ML-DFT (r2SCAN) predicts that GdAG (P-3m1) has an effective mass of electrons of 4.1 mₑ.
ML-DFT (r2SCAN) gives CuZnP2O7 (P-1) an effective mass of electrons of 22.5 mₑ.
ML-r²SCAN+rVV10 gives Sr2HoAlTe5 (P4/mmm) an effective mass of electrons of 0.33 mₑ.
ML-r²SCAN+rVV10 predicts that Zr4IBrCl3F3 (P-6m2) has an effective mass of electrons of 1.33 mₑ.
ML-r²SCAN+rVV10 gives sodium lanthanum sulfide (R-3m) an effective mass of electrons of 0.65 mₑ.
ML-DFT (r2SCAN) predicts that LuSc2BC2OF2 (Pnma) has an effective mass of electrons of 0.73 mₑ.
ML-r²SCAN+rVV10 predicts that Cs2CdSnSe4 (C2/c) has an effective mass of electrons of 0.32 mₑ.
ML-DFT (r2SCAN) predicts that Ca3Zr2Ga3SiN9 (P63/mmc) has an effective mass of electrons of 0.48 mₑ.
ML-DFT (r2SCAN) predicts that CuMgP2O7 (C2) has an effective mass of electrons of 17.5 mₑ.
ML-DFT (r2SCAN) predicts that Y2TiO5(O2) (P21/m) has an effective mass of electrons of 2.49 mₑ.
ML-r²SCAN+U+rVV10 gives RbAgPbCl4 (P21/m) an effective mass of electrons of 0.98 mₑ.
ML-r²SCAN+U gives MnFeO(AsO3) (Pnma) an effective mass of electrons of 0.47 mₑ.
ML-r²SCAN+U+rVV10 gives YUCl6 (P-31m) an effective mass of electrons of 2.17 mₑ.
ML-DFT (r2SCAN) predicts that U3Ag3Sb4 (I-43d) has an effective mass of electrons of 0.77 mₑ.
ML-DFT (r2SCAN) predicts that Rb2SnS2 (C2) has an effective mass of electrons of 0.92 mₑ.
ML-r²SCAN+rVV10 gives In2Ga3Sb9Se18S3 (Cmc21) an effective mass of electrons of 0.45 mₑ.